Estimated by a model fitted to DFT

crystal	theory	remark	work of separation [J/m²]
Nb(110) (Im-3m)/LuRh2(100) (Fd-3m) interface	estimated r²SCAN+rVV10	-	4.2
MoO2(10-1) (P2_1/c)/SrCaSi(001) (Pnma) interface	estimated r²SCAN+rVV10	this method failed a lab check: work of separation	2.04
Mo2N(101) (I4_1/amd)/LaMg2(100) (Fd-3m) interface	estimated r²SCAN+rVV10	-	3.36
Pnnm CuSe2(010) on P-3m1 SnS2(0001)	estimated r²SCAN+rVV10	this method failed a lab check: work of separation	0.25
P63/mmc Ti2InN(0001) on I4/mmm ZrAl3(001)	estimated r²SCAN+rVV10	-	4.09
GdGaO3(110) (Pnma)/Si2N2O(110) (Cmc2_1) interface	estimated r²SCAN+rVV10	-	2.51
NdPt2(100) (Fd-3m)/Ir3Ge7(100) (Im-3m) interface	estimated r²SCAN+rVV10	-	2.82
LaBi(100) (Fm-3m)/ScPt(110) (Pm-3m) interface	estimated r²SCAN+rVV10	-	1.58
I4/mmm In(101) on P-3m1 Mg3Sb2(01-11)	estimated r²SCAN+rVV10	this method failed a lab check: work of separation	0.65
SrMg(111) (Pm-3m)/Al5C3N(0001) (P6_3/mmc) interface	estimated r²SCAN+rVV10	this method failed a lab check: work of separation	1.1
I-42d ZnGeP2(100) on Cmc21 Ge2ON2(110)	estimated r²SCAN+rVV10	-	1.89
Zr(0001) (P6_3/mmc)/PtSi(101) (Pnma) interface	estimated r²SCAN+rVV10	-	4.13
R-3m CdCl2(0001) on Imma Ca3GeO(121)	estimated r²SCAN+rVV10	-	0.56
TaN(10-10) (P-6m2)/Sr2Nb5O9(001) (P4/mmm) interface	estimated r²SCAN+rVV10	-	2.03
TiSi2(001) (Fddd)/As2Se3(010) (P2_1/c) interface	estimated r²SCAN+rVV10	this method failed a lab check: work of separation	1.49
TiN(100) (Fm-3m)/VRh3(100) (Pm-3m) interface	estimated r²SCAN+rVV10	-	3.01
PdAs2(110) (Pa-3)/Hf2Te(100) (C2/m) interface	estimated r²SCAN+rVV10	-	1.65
TiSi2(001) (Cmcm)/HoS(100) (Fm-3m) interface	estimated r²SCAN+rVV10	-	1.5
I4/mmm NbPd3(112) on P6/mmm ThNi2(0001)	estimated r²SCAN+rVV10	-	3.93
Bi4Se3(0001) (R-3m)/Ca3VN3(010) (Cmcm) interface	estimated r²SCAN+rVV10	this method failed a lab check: work of separation	0.74
Cmc21 K2Se3(110) on R-3m SnSb2Te4(0001)	estimated r²SCAN+rVV10	-	0.24
Al(111) on NiSi(111) (MnP structure)	estimated r²SCAN+rVV10	this method has passed no lab check, and failed one on pairs that react	2.67
MgBe2N2(0001) (P-3m1)/CdP2(110) (Pna2_1) interface	estimated r²SCAN+rVV10	-	0.55
Ba(110) on top of TiO2(101) (rutile type)	estimated r²SCAN+rVV10	this method failed a lab check: a work of adhesion's change between two substrates	1.66